compound	method	remark	unrelaxed interfacial separation energy per unit area [J m-2]
BaCd/a-ZrO2 stack	ML-r2SCAN	a learned potential made the glass	2.38
largely disordered BaRu/a-ZrO2 stack	ML-r2SCAN	a learned potential made the glass	3.03